Estimates, from a fitted model

Columns: ML-estimated static relative permittivity; ML-estimated band gap [electron-volts]; ML-estimated heat conductivity [W/(m K)]
Na3Li2Y3Cl2O10 9.9 4.71 1.66
Na2 Nb4 O12 Sr1 53 3.48 1.52
Si0.83C0.17O2 4.56 8.10 3.42
DyRhO3 14.5 1.81 4.45
Ba1 Gd2 Pt1 S5 19.5 1.65 1.25
YTiNbO6 25.2 3.62 2.52
Sr0.01Ca1.91Pr0.04Nd0.04MgGe2O7 12.3 5.40 2.16
Ni2 S7 V2 13.9 0.28 2.58
Gd2 K3 O11 Pr3 Sn1 17.2 4.37 1.35